Surrogate-model predictions

P6₄22 TaSi₂ (0001)/P6₃/mmc SrCuAs (0001) interface / estimated r2SCAN+rVV10 (remark: this method failed a lab check: work of separation) / ideal work of separation: 1.08 J m-2